Approximate values from a learned model for possibly hypothetical materials

Calculations on La2Co2Ge2N (C2/m) with ML-r2SCAN meta-GGA yield an E_f of -0.8 eV atom⁻¹.

Calculations on the Br impurity in Ir at T = 500 K with ML-r2SCAN meta-GGA yield a grain-boundary segregation free energy ΔG_seg of -1.8 eV.